These calculated values have been blurred a little, so none is exact.

When the junction between Si<sub>1−x</sub>Sn<sub>x</sub> (x = 0.0625) and Si<sub>0.21875</sub>Ge<sub>0.6875</sub>Sn<sub>0.09375</sub>, strained to Si<sub>0.28125</sub>Ge<sub>0.71875</sub> (110) is treated with approximate HSE06 + SOC, the band offset VBM(Si<sub>0.9375</sub>Sn<sub>0.0625</sub>) − VBM(Si<sub>0.21875</sub>Ge<sub>0.6875</sub>Sn<sub>0.09375</sub>) is -0.6 eV.
Next is the junction between InP and In<sub>x</sub>Ga<sub>1−x</sub>P (x = 0.75), strained to InP (001), where approximate HSE06 + SOC puts the band offset VBM(InP) − VBM(In<sub>0.75</sub>Ga<sub>0.25</sub>P) at -0.04 eV.
The approximate HSE06 + SOC band offset VBM(In<sub>0.8125</sub>Ga<sub>0.1875</sub>P) − VBM(InAs<sub>0.3125</sub>P<sub>0.6875</sub>) for the junction between In<sub>x</sub>Ga<sub>1−x</sub>P (x = 0.8125) and InAs<sub>1−x</sub>P<sub>x</sub> (x = 0.6875), strained to InP (001) is 0.10 eV.
Approximate HSE06 + SOC puts the band offset VBM(Ge) − VBM(Zn<sub>0.625</sub>Mg<sub>0.375</sub>S<sub>0.6875</sub>Se<sub>0.3125</sub>) for the junction between Ge and Zn<sub>0.625</sub>Mg<sub>0.375</sub>S<sub>0.6875</sub>Se<sub>0.3125</sub>, strained to GaAs (110) at 2.32 eV.
